Machine-learning estimates, not calculations

Crystal; Symmetry; System; Functional; Remark; Result
diamond-cubic carbon; -; diffusion of the Zn_C-V_C complex, charge state -1; estimated DFT-r2SCAN; -; migration barrier 8.5 eV
monoclinic hafnium dioxide; -; complex formed by Li substituting for Hf and H in an interstitial position; ML-predicted DFT-HSE06; shallow levels aren't counted; transition level above valence band (0/-2) 1.48 eV
GeO2; P42/mnm; Br migration by the interstitial mechanism, rutile, charge +1; estimated DFT-r2SCAN; -; migration barrier 0.59 eV
HfZrO4; Pc; B on Hf's site next to Ba on Zr's site, an ordered alloy; ML-DFT-HSE06; -; binding energy (positive if they attract) (B_Hf(-1) + Ba_Zr(-2) → B_Hf–Ba_Zr(-3)) 0.88 eV
bixbyite indium sesquioxide; -; complex formed by Lu substituting for In and Na substituting for In; ML-estimated DFT-HSE06; shallow levels aren't counted; transition level above valence band (0/-1) 0.86 eV
diamond cubic Si; Fd-3m; interstitial Co next to interstitial Cr; ML-predicted DFT-HSE06; -; binding energy (positive if they attract) (Co_i(0) + Cr_i(+1) → Co_i–Cr_i(+1)) 0.58 eV
cubic gallium(III) phosphide; -; complex formed by C substituting for Ga and O in an interstitial position; ML-DFT-HSE06; shallow levels aren't counted; transition level above valence band (+1/-1) 1.58 eV
w-aluminum nitride; -; complex formed by Be substituting for Al and Cd substituting for Al; estimated DFT-HSE06; -; binding energy (positive if they attract) (between neutral defects) 0.31 eV
4H-silicon carbide; P6_3mc; complex formed by Te substituting for Si and interstitial C; estimated DFT-HSE06; -; binding energy (positive if they attract) (Fermi level at the valence band's top) -2.39 eV
monoclinic IGZO; P2/m; complex formed by B substituting for Ga and F in an interstitial position, ordered alloy phase; ML-DFT-HSE06; -; binding energy (positive if they attract) (B_Ga(0) + F_i(+1) → B_Ga–F_i(+1)) 0.97 eV
monoclinic zirconium oxide; P2_1/c; complex formed by P substituting for Zr and vanadium in an interstitial position; ML-estimated DFT-HSE06; -; binding energy (positive if they attract) (Fermi level at mid-gap) 0.59 eV
rocksalt magnesia; -; interstitial Mn diffusion, charge state +1; estimated DFT-r2SCAN; -; migration barrier 0.39 eV
bixbyite yttrium(III) oxide; -; diffusion of the As_O-V_O complex, charge state +1; ML-estimated DFT-HSE06; -; migration barrier 2.11 eV
sinoite (disilicon dinitride oxide); -; complex formed by Ba substituting for Si and Be in an interstitial position; ML-predicted DFT-HSE06; shallow levels aren't counted; transition level below conduction band (+1/0) 4.75 eV
ordered zincblende In0.5Ga0.5As; -; interstitial Ti diffusion, charge state +4; ML-estimated DFT-r2SCAN; -; migration barrier 1.51 eV
beta-gallia; C2/m; complex formed by Li substituting for Ga and interstitial Ga; estimated DFT-HSE06; -; binding energy (positive if they attract) (Fermi level at the host's own trapped hole's level) 1.38 eV
wurtzite GaN; P63mc; P on N's site next to Sr on Ga's site; ML-predicted DFT-HSE06; shallow levels aren't counted; transition level below conduction band (0/-1) 2.01 eV
beta-silicon nitride; -; complex formed by Cd substituting for Si and Ge substituting for Si; estimated DFT-HSE06; -; binding energy (positive if they attract) (Cd_Si(-2) + Ge_Si(-2) → Cd_Si–Ge_Si(-4)) -1.4 eV
quartz (silicon dioxide); P3_221; complex formed by Mg substituting for Si and Te substituting for O; surrogate DFT-HSE06; shallow levels aren't counted; transition level above valence band (+3/+2) 1.21 eV
zincblende indium(III) phosphide; -; interstitial Au diffusion, charge state -1; ML-estimated DFT-HSE06; -; migration barrier 0.83 eV
hexagonal lanthanum(III) oxide; P-3m1; complex formed by Sn substituting for La and F in an interstitial position; estimated DFT-HSE06; -; binding energy (positive if they attract) (between neutral defects) 3.68 eV
α-aluminium oxide; -; complex formed by Fe substituting for Al and Si substituting for O; ML-predicted DFT-HSE06; -; binding energy (positive if they attract) (Fe_Al(0) + Si_O(+6) → Fe_Al–Si_O(+6)) 0.83 eV
α-calcium fluoride; -; complex formed by C substituting for F and N in an interstitial position; estimated DFT-HSE06; -; binding energy (positive if they attract) (C_F(-2) + N_i(-1) → C_F–N_i(-3)) -0.55 eV
zincblende aluminum arsenide; -; complex formed by Zn substituting for Al and a vacancy on the As sublattice; ML-DFT-HSE06; -; binding energy (positive if they attract) (Zn_Al(-1) + v_As(+3) → Zn_Al–v_As(+2)) 1.53 eV